Values estimated by a neural network for possibly hypothetical materials (not simulated directly).

ML-hybrid DFT (HSE06) run on SrBi2O4 (C2/m), Sn on Bi's site (remark: further charges may be stable) finished: (0/-) acceptor level above the valence band = 2.06 eV
ML-hybrid DFT (HSE06) run on monoclinic Si9H7IO4Zn (C2/c, no. 15), V_H (remark: further charges may be stable) finished: (0/-) acceptor level above the valence band = 2.38 eV
ML-hybrid DFT (HSE06) run on ZrF4 (P21/c), Te on F's site (remark: further charges may be stable) finished: (0/-) acceptor level above the valence band = 5.37 eV
ML-r2SCAN with HSE06 band edges run on orthorhombic MgZn3O4 (Pmn21, no. 31), Li_Mg (remark: further charges may be stable) finished: (0/-) acceptor level above the valence band = 0.83 eV
ML-hybrid DFT (HSE06) run on orthorhombic CaTeO4 (Pbcn, no. 60), P_O (remark: further charges may be stable) finished: (0/-) acceptor level above the valence band = 3.36 eV
ML-r2SCAN with HSE06 band edges run on SrCuTeF (P4/nmm), Y on Sr's site (remark: further charges may be stable) finished: (0/-) acceptor level above the valence band = 1.95 eV
ML-r2SCAN with HSE06 band edges run on triclinic LaPdF6 (P-1, no. 2), V_Pd (remark: further charges may be stable) finished: (0/-) acceptor level above the valence band = 1.39 eV
ML-r2SCAN with HSE06 band edges run on orthorhombic Li3BiO4 (Pmn21, no. 31), V_O (remark: further charges may be stable) finished: (0/-) acceptor level above the valence band = 2.99 eV
ML-r2SCAN+rVV10 with HSE06 band edges run on hexagonal WSe2 (P63/mmc, no. 194), C_Se (remark: further charges may be stable) finished: (0/-) acceptor level above the valence band = 0.53 eV
ML-r2SCAN with HSE06 band edges run on ZnSi2C2O (Cc), C vacancy (remark: further charges may be stable) finished: (0/-) acceptor level above the valence band = 2.82 eV
ML-DD-RSH-CAM run on triclinic Hf3TiO8 (P-1, no. 2), Al_Ti (remark: further charges may be stable) finished: (0/-) acceptor level above the valence band = 1.83 eV
ML-hybrid DFT (HSE06) run on trigonal Li4P2S6 (P-3m1, no. 164), B_S (remark: further charges may be stable) finished: (0/-) acceptor level above the valence band = 1.91 eV
ML-hybrid DFT (HSE06) run on MgCdSn2As4 (I-4), Li on Mg's site (remark: further charges may be stable) finished: (0/-) acceptor level above the valence band = 0.01 eV
ML-hybrid DFT (HSE06) run on orthorhombic BaYRbSe3 (Cmcm, no. 63), Ba_Y (remark: further charges may be stable) finished: (0/-) acceptor level above the valence band = 0.41 eV
ML-hybrid DFT (HSE06) run on orthorhombic TmAgSe2 (P212121, no. 19), Zr_Tm (remark: further charges may be stable; 4f levels left out) finished: (0/-) acceptor level above the valence band = 1.96 eV
ML-r2SCAN with HSE06 band edges run on trigonal BaPdTeO6 (P312, no. 149), F_O (remark: further charges may be stable) finished: (0/-) acceptor level above the valence band = 2.86 eV
ML-hybrid DFT (HSE06) run on rhombohedral RbZn2(BO3)Cl2 (R32, no. 155), Zr_Zn (remark: further charges may be stable) finished: (0/-) acceptor level above the valence band = 5.56 eV
ML-r2SCAN with HSE06 band edges run on rhombohedral CdAl4As4Se (R3m, no. 160), N_As (remark: further charges may be stable) finished: (0/-) acceptor level above the valence band = 1.93 eV
ML-r2SCAN with HSE06 band edges run on orthorhombic ZnInAlO4 (Cmcm, no. 63), La_In (remark: further charges may be stable) finished: (0/-) acceptor level above the valence band = 3.97 eV
ML-r2SCAN with HSE06 band edges run on orthorhombic CaYAgSe2S (Cmcm, no. 63), Cr_Ag (remark: further charges may be stable) finished: (0/-) acceptor level above the valence band = 1.78 eV
ML-r2SCAN with HSE06 band edges run on NaP (P212121), N on P's site (remark: further charges may be stable) finished: (0/-) acceptor level above the valence band = 1.44 eV
ML-hybrid DFT (HSE06) run on monoclinic Ca4SiN4 (P21/c, no. 14), Fe_N (remark: further charges may be stable) finished: (0/-) acceptor level above the valence band = 2.12 eV
ML-r2SCAN with HSE06 band edges run on monoclinic NaErO2 (C2/c, no. 15), N_O (remark: further charges may be stable; 4f levels left out) finished: (0/-) acceptor level above the valence band = 2.54 eV
ML-hybrid DFT (HSE06) run on orthorhombic FeAs4 (C2221, no. 20), N_As (remark: further charges may be stable) finished: (0/-) acceptor level above the valence band = 1.12 eV